Approximate values: calculated results with some random noise added.

In the case of a defect pair of H in an interstitial position and H in an interstitial position (H_i–H_i) in fluorite CaF2, the E_bind (energy cost of separating the pair) for (H_i–H_i) (q = 0) from H_i (q = -1) + H_i (q = +1) from approximate PBE0 is about 3.95 eV.
When a defect pair of Y at the Al position and Ti at the Al position (Y_Al–Ti_Al) in corundum (Al2O3) is treated with approximate hybrid DFT (HSE06), the E_bind (energy cost of separating the pair) for n-type limit, EF = Ec is 0.02 eV.
Turning to a defect pair of N at the O position and Mg at the Hf position (N_O–Mg_Hf) in monoclinic HfO2 (P2_1/c) (remark: the host may rearrange around N_O(+3)), the approximate PBE0 E_bind (energy cost of separating the pair) for (Mg_Hf–N_O) (q = +1) from Mg_Hf (q = -2) + N_O (q = +3) amounts to 2.77 eV.
[approximate hybrid DFT (HSE06)] The E_bind (energy cost of separating the pair) for (O_P–Si_Ga) (q = 0) from O_P (q = -1) + Si_Ga (q = +1) for a defect pair of Si at the Ga position and O at the P position (Si_Ga–O_P) in zinc-blende GaP (F-43m) is about 1.11 eV.
Checked the approximate hybrid DFT (HSE06) E_bind (energy cost of separating the pair) for n-type limit, EF = Ec for a defect pair of Y at the Zr position and N at the O position (Y_Zr–N_O) in monoclinic ZrO2 and got 0.00 eV.
In the case of a defect pair of an O self-interstitial and Zr at the Y position (O_i–Zr_Y) in cubic Y2O3 (Ia-3), the E_bind (energy cost of separating the pair) for (Zr_Y–O_i) (q = -1) from Zr_Y (q = +1) + O_i (q = -2) from approximate DFT (r2SCAN) is 0.75 eV.
